Properties predicted by machine learning for known or invented materials (not first-principles results):

[ML-r2SCAN with HSE06 band edges] Ba₃MgSb₂O₉ in P6₃/mmc, #194, tungsten on the antimony site (remark: further charges may be stable): (+/0) level's depth below the conduction band minimum = 0.98 eV